# Output of a DFT surrogate for possibly hypothetical materials (not calculations)

compound	symmetry	functional	effective LO phonon energy ħω_LO [meV]
ZnCa2P2O8	R-3	ML-r2SCAN	52.3